Surrogate-model predictions

With estimated HSE06, we obtain for a nearest-neighbor pair of S on the O site and substitutional Fe on the Hf sublattice in monoclinic HfO2 (P21/c) an energy gain upon Fe_Hf(-1) + S_O(+6) → Fe_Hf–S_O(+5) of 2.5 eV.
Calculations on B on Ga's site next to interstitial C in wurtzite GaN (P63mc) with ML-predicted HSE06 yield a E_B (neutral) of 1.73 eV.
Calculations on the Cr_i defect paired with one Li atom in place of a host Sn atom at nearest-neighbour distance in rutile SnO2 with ML-HSE06 yield a binding energy of the pair in charge state +1 of 4.78 eV.
With ML-estimated HSE06, we obtain for the N_O-Ti_Ge complex in quartz-type GeO2 a binding energy of the pair in charge state -1 of -0.15 eV.
Calculations on a C_i interstitial next to a Ni_i interstitial in diamond with surrogate HSE06 yield a binding energy with pair and constituents neutral of 3.05 eV.
With ML-estimated HSE06, we obtain for the O_S substitutional defect and the Sc-on-Zn substitution side by side in zinc-blende ZnS a binding energy (positive if they attract) (Fermi level at the valence band's top) of 0.36 eV.
Calculations on the Cd_Si-H_i pair in α-quartz SiO2 with ML-estimated HSE06 yield a binding energy when E_F lies at the conduction band's bottom of -1.14 eV.
Calculations on Zr on the O sublattice directly beside a single Li atom replacing Zr in HfZrO4 (Pc) (an ordered alloy) with ML-predicted HSE06 yield a pair binding energy at total charge -4 of 0.49 eV.
Calculations on a complex of an Al_In substitution and Si on the Ga site in CuAu-I ordered InGaAs2 (P-4m2) (an ordered alloy) with ML-HSE06 yield a neutral binding energy of -0.05 eV.
With estimated HSE06, we obtain for a V_Al vacancy next to an extra, interstitial Co atom in α-Al2O3 a neutral binding energy of 11 eV.
Calculations on C at an interstitial site directly beside one Si atom in place of a host In atom in bixbyite In2O3 with surrogate HSE06 yield a E_B (neutral) of 1.61 eV.
Calculations on Na at an interstitial site immediately neighbouring Ti occupying one Al site in wurtzite AlN (P63mc) with surrogate HSE06 yield a neutral-state association energy of 1.79 eV.